Approximate values: calculated results with some random noise added.

For the grain boundary segregation free energy of Mn dissolved in Pt at 700 K, approximate r2SCAN yields 0.18 eV.
For the conduction-band edge of GaN above that of Al<sub>0.125</sub>Ga<sub>0.875</sub>N for the AlGaN (12.5% Al)/GaN interface grown on GaN(0001), the approximate HSE06+SOC value is about -0.2 eV.
With the approximate r²SCAN (VASP, relaxed) functional, the segregation energy ΔE<sub>seg</sub> vs. bulk for B substituting for Si in plane 5 (site 1, 4 Si neighbors) at the a-Ti<sub>0.50</sub>Si<sub>0.50</sub>/Si interface, sample 13 works out to -0.4 eV.
The approximate HSE06 number for the segregation energy E<sub>seg</sub> from the GaAs interior of O in place of As at the interface of In0.25Ga0.75As on GaAs(001) (1.56×10¹⁴ per cm²) is about -0.24 eV.
As for a Sn<sub>Hf</sub>-Mg<sub>Hf</sub> pair in monoclinic hafnium(IV) oxide (P2<sub>1</sub>/c, no. 14), the metastable (3-/4-) transition level above the valence band with approximate HSE06 comes out at about 4.41 eV.
With approximate HSE06, the dopant segregation energy (interface minus Si bulk) for Br as an interstitial at the interface of Si on Si0.75Ge0.25(001) (1.66×10¹⁴ per cm²) (remark: the alloy is an ordered stand-in) is about -0.03 eV.
With the approximate r²SCAN+rVV10 with HSE06 band edges functional, the conduction-band edge of Ag<sub>3</sub>AsS<sub>4</sub> above that of Cu<sub>2</sub>HgSiSe<sub>4</sub> for orthorhombic Ag<sub>3</sub>AsS<sub>4</sub>(010) on wurtz-stannite Cu<sub>2</sub>HgSiSe<sub>4</sub>(010) works out to about -0.58 eV.
Based on approximate HSE06, the (6+/5+) transition level above the valence band for F on O's site next to N on O's site in monoclinic ZrO2 (P21/c) (remark: F_O–N_O(+6) may not be converged; F_O–N_O(+5) may not be converged) is estimated at about 0.44 eV.
Applied to Ge on Y's site next to Si on Y's site in cubic Y2O3 (Ia-3), approximate PBE0 gives the association energy for Ge<sub>Y</sub><sup>•</sup> + Si<sub>Y</sub><sup>••</sup> → (Ge<sub>Y</sub>–Si<sub>Y</sub>)<sup>•••</sup> (> 0 is attractive) as 0.60 eV.
For O-vacancy-assisted migration of O-site Cl in tetragonal strontium titanium trioxide (q = +3) (remark: The guest and the vacancy have formal charges of one sign, so they may repel, and be kept together only by the definition), the migration barrier for 3D diffusion expected from approximate r2SCAN is about 0.62 eV.
If approximate r2SCAN is used for a Ti<sub>Al</sub>-Hf<sub>Al</sub> pair in wurtzite aluminium nitride (P6<sub>3</sub>mc, no. 186), the resulting relative energy of the most stable configuration found at 4.37 Å separation (q = +2, closest pair set to zero) is 0.1 eV.
